None of the values below was calculated or measured; each is a machine-learned estimate of what the named method would yield. Some random noise has been added.

The ML-predicted HSE06 number for the Eb for neutral pair from neutral constituents (positive = bound) of a Zn_i-Ba_Sc pair in cubic scandium sesquioxide is 5.4 eV.
Estimated binding energy of the complex (positive if bound) for neutral defects for interstitial Ru next to interstitial vanadium in zinc-blende GaP (F-43m) (ML-predicted HSE06): 1.58 eV.
As for substitutional Sb on the O site complexed with substitutional S on the O site (SbO–SO) in cassiterite (SnO₂), the complex binding energy (neutral defects, > 0 is attractive) with ML-predicted HSE06 comes out at 0.44 eV.
Note on Cl in an interstitial position paired with Pd in an interstitial position in 2H-MoS2: pair binding energy (energy cost of separating the pair) for neutral defects with ML-predicted HSE06 is about 1.3 eV.
ML-predicted HSE06 predicts the binding energy for neutral pair from neutral constituents (positive if bound) for vanadium in an interstitial position neighboring an arsenic substitutional on indium in monoclinic InGaZnO4 (P2/m, ordered alloy structure) to be 2.0 eV.
This section concerns a gold interstitial defect next to a copper interstitial defect (Au$_{\mathrm{i}}$–Cu$_{\mathrm{i}}$) in 4H-carborundum, whose binding energy (positive if they attract) (between neutral defects) in ML-predicted HSE06 is about 2.56 eV.
The binding energy (positive if they attract) (between neutral defects) obtained with ML-predicted HSE06 for Te_{O}-N_{O} in beta-Ga₂O₃ (#12) is 0.5 eV.
For reference, the ML-predicted HSE06 Eb (neutral defects, positive = bound) for Hf on Ti's site next to P on O's site in rutile TiO2 (P42/mnm) is -0.1 eV.
The predicted pair binding energy for neutral pair from neutral constituents (positive = bound) for Co on Ti's site next to Sn on Sr's site in tetragonal SrTiO3 (I4/mcm), using ML-predicted HSE06, is about 2.41 eV.
For the pair binding energy (neutral pair from neutral constituents, positive means attraction) of vanadium on W's site next to interstitial F in 2H-WSe2 (P63/mmc), ML-predicted HSE06 yields 0.6 eV.
Modelling S on F's site next to interstitial Pt in CaF2 (Fm-3m) with ML-predicted HSE06, one finds that the E_bind for neutral defects (energy cost of separating the pair) is about 7.2 eV.
Note on the Na–F complex ($\mathrm{Na_{Ga}}$–$\mathrm{F_{i}}$) in alpha-GaN: binding energy E$_b$ (> 0 is attractive) for neutral defects with ML-predicted HSE06 is 1.17 eV.
The ML-predicted HSE06 result for the E_b (neutral pair from neutral constituents, > 0 is attractive) of a vacancy of Ti next to interstitial N in tetragonal SrTiO3 (I4/mcm) is 3.79 eV.
We report the ML-predicted HSE06 association energy (neutral defects, energy cost of separating the pair) for interstitial Co next to interstitial Hf in zinc-blende CdTe (F-43m) as about 2.0 eV.
For a system consisting of a Cr interstitial next to a Si dopant on a Zn site (Crᵢ–Si_Zn) in ZnSe, the ML-predicted HSE06 pair binding energy for neutral defects (isolated defects minus complex) is about 1.3 eV.
Our ML-predicted HSE06 estimate of the binding energy (positive if they attract) (between neutral defects) for the (H_{O}–P_{Si}) defect complex in sinoite (N₂OSi₂) is 2.7 eV.
The value we adopt for the ML-predicted HSE06 binding energy of the complex (> 0 is attractive) for neutral defects of substitutional chlorine on the phosphorus site adjacent to substitutional carbon on the gallium site in zinc blende gallium(III) phosphide (F-43m, No. 216) is 1.54 eV.
Turning to a vacancy of N next to interstitial Cr in h-BN (P63/mmc), the ML-predicted HSE06 binding energy (positive if they attract) (between neutral defects) amounts to 3.5 eV.
